Task: estimate the ML-DFT-HSE06 result for Ca$_{2}$HoTaO$_{6}$ in P2$_{1}$/c.
Answer: optical dielectric constant 3.86